Estimates for ideal, clean interfaces

- Pb(111) [Fm-3m] covered by Nb₂GaC(0001) [P6₃/mmc]: ML-estimated r2SCAN+rVV10 work of separation 2.6 J/m²
- SrMg₂As₂(0001) [P-3m1] covered by Pa(101) [I4/mmm]: ML-estimated r2SCAN+rVV10 (remark: this method failed a lab check: work of separation) work of separation 1.7 J/m²
- I4/mmm TaNi2(110) on Cmcm KCuO2(010): ML-estimated r2SCAN+rVV10 (remark: this method failed a lab check: work of separation) work of separation 0.3 J/m²
- film of Co(0001) on Ga-ended Ti₂GaC(0001): ML-estimated r2SCAN+rVV10 (remark: this method has passed no lab check, and failed one on pairs that react) work of separation 3.9 J/m²
- Nb₃Se₄(10-10) [P6₃/m] covered by PtTe(0001) [R-3m]: ML-estimated r2SCAN+rVV10 work of separation 1 J/m²
- Fm-3m Pt(100) on Fm-3m Na2S(111): ML-estimated r2SCAN+rVV10 (remark: this method failed a lab check: work of separation) work of separation 0.9 J/m²
- P6/mmm YCo5(11-21) on Pnma BaCu2Se2(001): ML-estimated r2SCAN+rVV10 (remark: this method failed a lab check: work of separation) work of separation 2.9 J/m²
- AlN(11-20) [P6₃mc] covered by PrPt₂(110) [Fd-3m]: ML-estimated r2SCAN+rVV10 (remark: this method failed a lab check: work of separation) work of separation 2.2 J/m²
- R-3m CsICl2(10-11) on Fm-3m CaTe(100): ML-estimated r2SCAN+rVV10 work of separation 0.7 J/m²
- Ru₇B₃(0001) [P6₃mc] covered by W(111) [Im-3m]: ML-estimated r2SCAN+rVV10 work of separation 5.4 J/m²
- Ir₂P(100) [Fm-3m] covered by LaGa₂(10-12) [P6/mmm]: ML-estimated r2SCAN+rVV10 work of separation 3.9 J/m²
- ZnS(100) [F-43m] covered by Ag₂ZnSnS₄(001) [I-42m]: ML-estimated r2SCAN+rVV10 work of separation 1.2 J/m²